# Approximate values from a learned model for possibly hypothetical materials (not calculations)

With ML-r2SCAN+rVV10, we obtain for glassy Si₆₅B₁₂C₁₃N₁₀ (2.131 g/cc) (remark: a learned potential made the glass) a Young's modulus of elasticity of 113 GPa.
With ML-r2SCAN with HSE06 band edges, we obtain for Y at the Mg position (Y_Mg) in ordered Mg₀.₂₅Zn₀.₇₅Se (#121) (in the growth that favours it most) (remark: further charges may be stable) a formation energy for EF in the middle of the band gap of 0.83 eV.
Calculations on CrY₂O₅ (#62) with ML-r2SCAN+U yield a shear modulus μ of 72 GPa.
Calculations on SnMnSi₂O₆ (#15) with ML-hybrid DFT (HSE06) yield a predicted electronic band gap of 3.98 eV.